crystal & functional & remark & mass per unit volume [g/cm^3] \\
\hline
amorphous Bi69W31 oxide & ML-r2SCAN+rVV10 & a learned potential made the glass & 7.76 \\
amorphous Al50Mg45Ta5 oxide & ML-r2SCAN+rVV10 & a learned potential made the glass & 3.47 \\
amorphous CoCuSiB (atomic ratio Co:Cu:Si:B = 68:7:16:9) & ML-r2SCAN meta-GGA & a learned potential made the glass & 7.90 \\
amorphous Si–Bi–B–O (14.5 at.% Si, 12.6 at.% Bi, 10 at.% B and 62.9 at.% O) & ML-r2SCAN+rVV10 & a learned potential made the glass & 4.88 \\